Cl9 Cs3 Lu2 [P-1, no. 2]; ML-HSE; predicted energy band gap 6.34 eV
C16H6S6 [C2/c, no. 15]; ML-HSE; predicted energy band gap 2.33 eV
Al2 Cl8 Mn1 [C2/c, no. 15]; ML-HSE; predicted energy band gap 5.65 eV
Hf1 O4 Sn2 [P4_2/mbc, no. 135]; an ML model of an optimally tuned hybrid with spin-orbit coupling; predicted energy band gap 3.18 eV
Mo2 Na1 O8 Rb3 [P-3m1, no. 164]; ML-HSE; predicted energy band gap 6.08 eV
Bi1 Li2 S4 Sb1 [P2/m, no. 10]; ML-HSE; predicted energy band gap 1.46 eV
Ga3 N1 Te3 [P6_3/m, no. 176]; ML-HSE; predicted energy band gap 0.75 eV
Ge3 Sn1 Sr1 [R-3m, no. 166]; ML-HSE; predicted energy band gap 0.00 eV
AgNb2Se4 [Pnma]; ML-HSE; predicted energy band gap 0.00 eV
Cs2Ge4Te9 [I-42m]; ML-HSE; predicted energy band gap 0.98 eV
Bi2 Ca1 Te3 [Immm, no. 71]; ML-HSE; predicted energy band gap 0.00 eV
C4H9Cl3Sn [P21/m]; ML-HSE; predicted energy band gap 4.84 eV
Mg1 Mn1 O3 [Pm-3m, no. 221]; ML-HSE; predicted energy band gap 1.83 eV
Sn2TeMoWS9 [P-31m]; ML-HSE; predicted energy band gap 0.10 eV
V17H20Br2O [P21]; ML-HSE; predicted energy band gap 0.39 eV
Cd1 Ga2 S2 Se2 [C2, no. 5]; ML-HSE06+D3; predicted energy band gap 2.73 eV